These calculated values have been blurred a little, so none is exact

Si diffusing interstitially in corundum Al2O3 (neutral) was studied in approximate r2SCAN meta-GGA, where its migration barrier (within the (0 0 1) plane) equals 2.49 eV.

W diffusing interstitially in zincblende ZnTe (neutral, unpaired electrons: 4) was studied in approximate r2SCAN meta-GGA (remark: The search reached its limit of time before it had tried every likely hop, so a lower path is likelier than usual), where its migration barrier (in all three dimensions) equals 1.12 eV.

Ti diffusing interstitially in zincblende GaAs (+2 charge state, unpaired electrons: 2) was studied in approximate HSE06 hybrid DFT, where its migration barrier (in all three dimensions) equals 1.22 eV.

In diffusing interstitially in bulk 2H-WS2 (+1 charge state) was studied in approximate r2SCAN meta-GGA (remark: r2SCAN's barrier changed by -0.28 eV from the smaller supercell to the larger, so it may not be converged in the cell's size), where its migration barrier (within the (0 0 1) plane) equals 1.07 eV.

Li migration by the interstitial mechanism in GeO2 (P3121) (α-quartz, charge +1) was studied in approximate HSE06 hybrid DFT, where its migration barrier (along [0 0 1]) equals 0.03 eV.

C diffusing interstitially in orthorhombic NiSi was studied in approximate r2SCAN meta-GGA, where its migration barrier (along [1 0 0]) equals 0.72 eV.

Within approximate HSE06 hybrid DFT, Hf diffusing interstitially in wurtzite ZnO (+4 charge state) is found to have a migration barrier (within the (0 0 1) plane) of 1.54 eV.

Within approximate r2SCAN meta-GGA, Al diffusing interstitially in zincblende InP (+3 charge state) is found to have a migration barrier (in all three dimensions) of 1.82 eV.